Surrogate-model predictions

* CuSe₂(010) (Pnnm)/AlTi₄N₃(0001) (P6₃/mmc): ML-r2SCAN+rVV10 W_sep 3.92 J/m^2
* PrPt₂(110) (Fd3̄m)/Th₃Sb₄(110) (I4̄3d): ML-r2SCAN+rVV10 (remark: this method failed a lab check: work of separation) W_sep 2.33 J/m^2
* Fm-3m Cu(100) on Pm-3m TiRu(100): ML-r2SCAN+rVV10 W_sep 3.46 J/m^2
* P63/mmc Ru(0001) on Fm-3m Ar(100): ML-r2SCAN+rVV10 (remark: this method failed a lab check: work of separation) W_sep 0.17 J/m^2
* SrAg₅(0001) (P6/mmm)/Y₂C(0001) (R3̄m): ML-r2SCAN+rVV10 W_sep 2.22 J/m^2
* Pnma LaInO3(100) on Fm-3m Rb2Se(110): ML-r2SCAN+rVV10 W_sep 0.91 J/m^2
* Mg(101̄1) (P6₃/mmc)/Cu₆Sn₅(110) (C2/c): ML-r2SCAN+rVV10 W_sep 1.77 J/m^2
* Al(111) (Fm3̄m)/ZrRh₃(111) (Pm3̄m): ML-r2SCAN+rVV10 W_sep 4.76 J/m^2
* Pt(111) (Fm3̄m)/ThP(100) (Fm3̄m): ML-r2SCAN+rVV10 W_sep 3.65 J/m^2
* Cd(0001) on top of PtSi(111) (MnP structure): ML-r2SCAN+rVV10 (remark: this method has passed no lab check, and failed one on pairs that react) W_sep 1.66 J/m^2
* YF₃(111) (Pnma)/GeO₂(100) (P4₂/mnm): ML-r2SCAN+rVV10 W_sep 0.62 J/m^2
* LaH₂(111) (Fm3̄m)/Co₂MnGe(111) (Fm3̄m): ML-r2SCAN+rVV10 W_sep 3.3 J/m^2
* ScPt₃(110) (Pm3̄m)/PtCoO₂(011̄2) (R3̄m): ML-r2SCAN+rVV10 W_sep 2.57 J/m^2
* ThSe(100) (Fm3̄m)/AlNbO₄(001) (C2/m): ML-r2SCAN+rVV10 (remark: this method failed a lab check: work of separation) W_sep 0.87 J/m^2
* Co(0001) on top of TeO₂(101) (paratellurite structure): ML-r2SCAN+rVV10 (remark: this method failed a lab check: a work of adhesion's change between two substrates) W_sep 1.36 J/m^2
* Imm2 Cu2SnTe3(010) on P63/mcm Ti5Si3(10-10): ML-r2SCAN+rVV10 W_sep 2.18 J/m^2
* LuIr₂(110) (Fd3̄m)/Cu₂SiS₃(010) (Cc): ML-r2SCAN+rVV10 (remark: this method failed a lab check: work of separation) W_sep 2.53 J/m^2
* TiNiSn(100) (F4̄3m)/BaCu₂O₂(001) (I4₁/amd): ML-r2SCAN+rVV10 W_sep 2.1 J/m^2
* Co(0001) (P6₃/mmc)/LiNbO₃(112̄0) (R3c): ML-r2SCAN+rVV10 (remark: this method failed a lab check: work of separation) W_sep 1.62 J/m^2
* Pmn21 WTe2(001) on F-43m AlSb(110): ML-r2SCAN+rVV10 (remark: this method failed a lab check: work of separation) W_sep 0.2 J/m^2
* WB(001) (I4₁/amd)/RbCl(100) (Fm3̄m): ML-r2SCAN+rVV10 (remark: this method failed a lab check: work of separation) W_sep 0.38 J/m^2
* TmMg(100) (Pm3̄m)/CaMg₂As₂(0001) (P3̄m1): ML-r2SCAN+rVV10 (remark: this method failed a lab check: work of separation) W_sep 1.48 J/m^2
* HfB₁₂(110) (Fm3̄m)/RuAl(110) (Pm3̄m): ML-r2SCAN+rVV10 W_sep 5.23 J/m^2
* R-3m As(0001) on Pm-3m FeNi3(111): ML-r2SCAN+rVV10 W_sep 1.83 J/m^2